Estimates for ideal, clean interfaces

crystal  theory  remark  work of separation (WoS) [J/m²]
Ir(001)/SrMoO$_4$(001)  ML-r2SCAN+rVV10  this method failed a lab check: a work of adhesion's change between two substrates  0.9